In place of calculations or measurements, all entries below give a machine-learned model's estimate of what the named method would yield. Some random noise has been added.

The ML-predicted r²SCAN data give the interface segregation energy (lowest-energy interface site minus semiconductor bulk site) for an interface between a-Zr0.9Al0.1O1.95 and Si (001) containing substitutional tin (remark: an idealized interface; a learned potential made the glass) as -0.07 eV.
Going by ML-predicted r²SCAN, the minimum segregation energy (interface minus semiconductor interior, at the most favourable site) for a single scandium interstitial where W5Si3 meets Si (111) (remark: an idealized interface) should be about -2.4 eV.
As for a hydrogen-for-phosphorus substitution adjacent to boron in an interstitial position (H(P)–B(i)) in zinc blende gallium phosphide, the Eb (positive if bound) for neutral pair from neutral constituents with ML-predicted HSE06 comes out at 4.2 eV.
Note on W (bcc) on Si (111) with germanium on a host lattice site at the interface (remark: an idealized interface): interfacial segregation energy with ML-predicted r²SCAN is about 0.0 eV.
The ML-predicted HSE06 number for the defect binding energy (pair and separate parts all uncharged, positive means bound) of a single hydrogen atom replacing Mo and an adsorbed tungsten atom in adjacent positions in the monolayer MoTe2 lattice is 3.6 eV.
ML-predicted HSE06 predicts the E_bind for neutral defects (energy released on pairing) for the (S_{Si} + Ag_{Si}) complex in zinc-blende SiGe (F-43m, No. 216, ordered arrangement of the alloy atoms) to be 1.4 eV.
Estimated complex binding energy (neutral pair from neutral constituents, isolated defects minus complex) for a tungsten substitutional on silicon neighboring a gallium substitutional on germanium in zinc-blende Si₀.₅Ge₀.₅ (No. 216, ordered alloy structure) (ML-predicted HSE06): -0.06 eV.
Using ML-predicted r²SCAN, we find that the energy of segregation (dopant at the optimal interface site minus dopant in the semiconductor) for an interstitial oxygen atom at the interface of Si (001) with an overlayer of CuSe2 (remark: an idealized interface) is about -0.36 eV.
The ML-predicted r²SCAN number for the segregation energy (dopant energy at the best interface site minus that inside the semiconductor) of one arsenic atom in place of a host Si atom at the junction of Li and Si (111) (remark: an idealized interface) is -0.6 eV.
At the ML-predicted r²SCAN level, the bulk-to-interface transfer energy (dopant energy at the best interface site minus that in the semiconductor) for aluminum at an interstitial site at the Ge (111) face beneath a layer of MoSi2 (MoSi2 type) (remark: an idealized interface) is -2.52 eV.
Property: relaxed separation energy per unit area; system: SiO2 (0001) (quartz type) covered first with 11.7 atoms/nm² of chlorine and then with TiN (001) (remark: this method failed a lab check: a work of adhesion's change between two substrates); ML-predicted r2SCAN+rVV10 value: about 0.4 J m⁻².
For reference, the ML-predicted HSE06 capture energy (drop in energy on adding one neutral interstitial to the neutral cluster) for molybdenum at an interstitial site bound to a vacancy decorated with three Te on adjacent substitutional sites in elemental silicon-I is about 1.3 eV.
Turning to substitutional tin on the Ge site where Re meets Ge (001) (remark: an idealized interface), the ML-predicted r²SCAN interface segregation energy (lowest-energy interface site minus semiconductor bulk site) amounts to about -0.5 eV.
Evaluating the relaxed separation work (lower of the values for leaving the impurity on the film or on the substrate) for the interface between Ir (001) and ZrO2 (-111) (baddeleyite type) containing 4.5e14 aluminum atoms per square centimetre (remark: this method failed a lab check: a work of adhesion's change between two substrates) with ML-predicted r2SCAN+rVV10 gives about 2.0 J m⁻².
